Estimated by a model fitted to DFT

With surrogate HSE06, we obtain for the Crᵢ-F_{O} associate in polar orthorhombic hafnia (#29) (remark: shallow levels aren't counted) a charge-state transition level (4-/5-) under the CBM of 0.03 eV.
With ML-estimated HSE06, we obtain for the P_{O}-La_{Al} associate in θ-aluminum oxide (#12) (remark: shallow levels aren't counted) a charge-state transition level (0/-) under the CBM of 3.19 eV.
Calculations on In on Zr's site next to Mn on Zr's site in HfZrO4 (Pc) (an ordered alloy) with estimated HSE06 (remark: shallow levels aren't counted) yield a charge-state transition level (2-/3-) under the CBM of 2.61 eV.
Calculations on As on Ga's site next to interstitial K in β-Ga2O3 (C2/m) with ML-HSE06 (remark: shallow levels aren't counted) yield a charge-state transition level (3+/+) under the CBM of 1.73 eV.